Learned estimates of DFT results for real and hypothetical materials (not first-principles results).

crystal, symmetry, method, incompressibility [GPa]
Bi2InS4I, No. 12, ML-r2SCAN+rVV10, 39.9